Learned estimates of DFT results for real and hypothetical materials

When Cu3Au(111) on Al2SiO5(001) (andalusite structure) is calculated with ML-r2SCAN+rVV10 (remark: this method failed a lab check), the wetting angle θ is 120 deg.
We ran ML-r2SCAN+rVV10 on the Rh(111)/ζ-Fe2N-type W₂C(111) interface (remark: this method failed a lab check) and found that its wetting angle θ is 50 deg.
When Cu3Au(111) on CaMoO4(112) (scheelite structure) is calculated with ML-r2SCAN+rVV10 (remark: this method failed a lab check), the wetting angle θ is 127 deg.
We ran ML-r2SCAN+rVV10 on the Ba(110)/zircon-type ZrSiO₄(101) interface (remark: this method failed a lab check) and found that its wetting angle θ is 0 deg.
When the Pb(001)/CrB-type NbB(111) interface is calculated with ML-r2SCAN+rVV10 (remark: this method failed a lab check), the wetting angle θ is 0 deg.
We ran ML-r2SCAN+rVV10 on the Cu₃Au(111)/Mo-terminated rhombohedral MoB2-type MoB₂(0001) interface (remark: this method failed a lab check) and found that its wetting angle θ is 0 deg.
When the NiAl(110)/B-type pentoxide-type Nb₂O₅(111) interface is calculated with ML-r2SCAN+rVV10 (remark: this method failed a lab check), the wetting angle θ is 121 deg.
When the Tl(0001)/BN(0001) (layered boron nitride type) interface is calculated with ML-r2SCAN+rVV10 (remark: this method failed a lab check), the wetting angle θ is 105 deg.
We ran ML-r2SCAN+rVV10 on the NiAl(110)/lithium niobate-type LiTaO₃(112̄0) interface (remark: this method failed a lab check) and found that its wetting angle θ is 112 deg.
We ran ML-r2SCAN+rVV10 on the Pd(001)/rhombohedral oxyfluoride-type YOF(0001) interface (remark: this method failed a lab check) and found that its wetting angle θ is 135 deg.
We ran ML-r2SCAN+rVV10 on Ta(110) on LaOBr(001) (matlockite structure) (remark: this method failed a lab check) and found that its wetting angle θ is 145 deg.
When the Al(111)/tugarinovite-type MoO₂(010) interface is calculated with ML-r2SCAN+rVV10 (remark: this method failed a lab check), the wetting angle θ is 6 deg.
We ran ML-r2SCAN+rVV10 on the TiAl(101)/Co2Si-type Ni₂Si(210) interface (remark: this method failed a lab check) and found that its wetting angle θ is 24 deg.
We ran ML-r2SCAN+rVV10 on the K(110)/Ti-terminated tetragonal perovskite-type PbTiO₃(100) interface (remark: this method failed a lab check) and found that its wetting angle θ is 0 deg.
We ran ML-r2SCAN+rVV10 on the Fe(110)/fluorite-type PbF₂(110) interface (remark: this method failed a lab check) and found that its wetting angle θ is 132 deg.
When Pt3Sn(111) on SrF2(111) (fluorite structure) is calculated with ML-r2SCAN+rVV10 (remark: this method failed a lab check), the wetting angle θ is 136 deg.
We ran ML-r2SCAN+rVV10 on the Rh(111)/rhenium diboride-type ReB₂(101̄0) interface (remark: this method failed a lab check) and found that its wetting angle θ is 17 deg.
We ran ML-r2SCAN+rVV10 on the TiAl(101)/caesium chloride-type RuSi(110) interface (remark: this method failed a lab check) and found that its wetting angle θ is 33 deg.
When the Co(0001)/rhombohedral MoB2-type MoB₂(011̄2) interface is calculated with ML-r2SCAN+rVV10 (remark: this method failed a lab check), the wetting angle θ is 58 deg.
When the Ir(111)/Ta-terminated CuAl2-type Ta₂B(001) interface is calculated with ML-r2SCAN+rVV10 (remark: this method failed a lab check), the wetting angle θ is 5 deg.
We ran ML-r2SCAN+rVV10 on the Au(001)/rock salt-type TiC(110) interface (remark: this method failed a lab check) and found that its wetting angle θ is 4 deg.
We ran ML-r2SCAN+rVV10 on Zn(0001) on YOF(0001) (rhombohedral oxyfluoride structure) (remark: this method failed a lab check) and found that its wetting angle θ is 111 deg.
When the CoAl(110)/Ti-terminated 211 MAX-type Ti₂SnC(0001) interface is calculated with ML-r2SCAN+rVV10 (remark: this method failed a lab check), the wetting angle θ is 45 deg.
We ran ML-r2SCAN+rVV10 on Ag(111) on ZnWO4(010) (wolframite structure) (remark: this method failed a lab check) and found that its wetting angle θ is 118 deg.
We ran ML-r2SCAN+rVV10 on the Cu(001)/TiO₂(001) (brookite type) interface (remark: this method failed a lab check) and found that its wetting angle θ is 116 deg.
We ran ML-r2SCAN+rVV10 on the In(101)/rock salt-type NaCl(001) interface (remark: this method failed a lab check) and found that its wetting angle θ is 120 deg.
We ran ML-r2SCAN+rVV10 on the Nb(110)/rock salt-type NbC(001) interface (remark: this method failed a lab check) and found that its wetting angle θ is 62 deg.
We ran ML-r2SCAN+rVV10 on the Al(111)/ζ-Fe2N-type Mo₂C(111) interface (remark: this method failed a lab check) and found that its wetting angle θ is 0 deg.
When the Cr(110)/scheelite-type CaWO₄(112) interface is calculated with ML-r2SCAN+rVV10 (remark: this method failed a lab check), the wetting angle θ is 125 deg.
We ran ML-r2SCAN+rVV10 on Au(001) on MoN(0001) (δ-MoN structure) (remark: this method failed a lab check) and found that its wetting angle θ is 66 deg.
We ran ML-r2SCAN+rVV10 on the Ag(001)/antifluorite-type Li₂O(111) interface (remark: this method failed a lab check) and found that its wetting angle θ is 124 deg.
We ran ML-r2SCAN+rVV10 on the Hf(0001)/Mg-terminated cubic perovskite-type KMgF₃(001) interface (remark: this method failed a lab check) and found that its wetting angle θ is 129 deg.